{"compound": "In0.25Al0.125Ga0.625As/AlAs0.9375P0.0625 on GaAs(001)", "method": "ML-HSE06 + SOC", "remark": "this method failed a lab check", "conduction-band offset (AlAs0.9375P0.0625 minus In0.25Al0.125Ga0.625As) [eV]": 0.2}
{"compound": "InGaAs (12.5% In)–AlGaAs (25% Al) heterointerface, pseudomorphic on GaAs(110)", "method": "ML-HSE06 + SOC", "remark": "this method failed a lab check", "conduction-band offset (Al0.25Ga0.75As minus In0.125Ga0.875As) [eV]": 0.3}
{"compound": "In0.75Al0.25As0.125Sb0.875/InSb on In0.75Ga0.25Sb(001)", "method": "ML-HSE06 + SOC", "remark": "this method failed a lab check", "conduction-band offset (InSb minus In0.75Al0.25As0.125Sb0.875) [eV]": -0.1}
{"compound": "HgCdS (43.75% Hg)–In0.75Ga0.25As0.8125P0.1875 heterointerface, pseudomorphic on GaAs0.125Sb0.875(110)", "method": "ML-HSE06 + SOC", "remark": "this method failed a lab check", "conduction-band offset (In0.75Ga0.25As0.8125P0.1875 minus Hg0.4375Cd0.5625S) [eV]": 0.1}
{"compound": "AlGaSb (68.75% Al)–AlGaSb (25% Al) heterointerface, pseudomorphic on GaSb(001)", "method": "ML-HSE06 + SOC", "remark": "this method failed a lab check", "conduction-band offset (Al0.25Ga0.75Sb minus Al0.6875Ga0.3125Sb) [eV]": -0.3}
{"compound": "In0.3125Ga0.6875As0.6875P0.3125–AlAs heterointerface, pseudomorphic on InP(001)", "method": "ML-HSE06 + SOC", "remark": "this method failed a lab check", "conduction-band offset (AlAs minus In0.3125Ga0.6875As0.6875P0.3125) [eV]": 0.4}
{"compound": "InGaN (18.75% In)–In0.125Al0.5Ga0.375N heterointerface, pseudomorphic on GaN(0001)", "method": "ML-HSE06 + SOC", "remark": "this method failed a lab check", "conduction-band offset (In0.125Al0.5Ga0.375N minus In0.1875Ga0.8125N) [eV]": 0.7}
{"compound": "InAlAs (37.5% In)–InGaP (68.75% In) heterointerface, pseudomorphic on GaAs(110)", "method": "ML-HSE06 + SOC", "remark": "this method failed a lab check", "conduction-band offset (In0.6875Ga0.3125P minus In0.375Al0.625As) [eV]": -0.1}